Estimated by a model fitted to DFT

crystal & symmetry & case & functional & remark & result \\
\hline
CdTe & F-43m & 0 state of Hf substituting Cd and migrating via a Cd vacancy, zinc-blende & surrogate r2SCAN & - & activation energy for migration 1.36 eV \\
low quartz (SiO2) & - & single Li atom replacing Si and a single F interstitial on neighbouring sites & estimated HSE06 & shallow levels aren't counted & +1/0 ionization level above the VBM 1.1 eV \\
SiC & F-43m & Cu_Si–V_Si complex in charge state -1, 3C & ML-estimated r2SCAN & - & diffusion barrier 4.1 eV \\
TaN & P-6m2 & H_N with a neighbouring V_N, WC-type & ML-estimated r2SCAN & - & migration barrier 3.06 eV \\
GaP & F-43m & vacancy-mediated N diffusion, zinc-blende, on P's site, paired with a vacancy of P, charge -3 & estimated r2SCAN & - & activation energy for migration 2.77 eV \\
germanium & - & substitutional S on the Ge site and Li at an interstitial site side by side & ML-estimated HSE06 & - & binding energy (positive if they attract) (S_Ge(0) + Li_i(+1) + 2 e⁻ → S_Ge–Li_i(-1)) 0.65 eV \\
InP & F-43m & Au in interstitial configuration carrying total charge +1, zinc-blende & estimated HSE06 & - & migration enthalpy 0.66 eV \\
Cu2O & Pn-3m & N substituting for O paired with Si at an O site & ML-predicted HSE06 & - & energy lowering upon pairing, N_O(0) + Si_O(0) → N_O–Si_O(0) 0.66 eV \\
Ta & - & C on the Ta site paired with a Ta vacancy, bcc & ML-predicted r2SCAN & - & hopping barrier for long-range diffusion 1.64 eV \\
hexagonal La2O3 & - & Cd on the La sublattice in the first coordination shell of a single In atom replacing La & ML-HSE06 & shallow levels aren't counted & +1/0 charge-state transition energy above the VBM 0.73 eV \\
α-Al2O3 & R-3c & N on O's site next to interstitial Mn & ML-HSE06 & - & binding energy (positive if they attract) (N_O(-1) + Mn_i(0) → N_O–Mn_i(-1)) 0.33 eV \\
silicon & - & Cu_i-Na_i pair & surrogate HSE06 & shallow levels aren't counted & +2/+1 level, VBM-referenced 0.63 eV \\
wurtzite AlN & - & Ta interstitial in charge state +1 & estimated r2SCAN & - & kinetic barrier to long-range diffusion 1.84 eV \\
monoclinic ZrO2 & - & substitutional copper on the zirconium sublattice paired with a fluorine atom at an interstitial site & surrogate HSE06 & shallow levels aren't counted & transition level for -1/-2 relative to the VBM 1.67 eV \\
zinc-blende ZnS & - & W on Zn moving with a neighbouring V_Zn [-2] & ML-estimated HSE06 & - & migration barrier 1.75 eV \\
Si2N2O & Cmc21 & I_N-Cl_i pair & ML-HSE06 & - & binding energy associated with I_N(0) + Cl_i(-1) → I_N–Cl_i(-1) 1.39 eV \\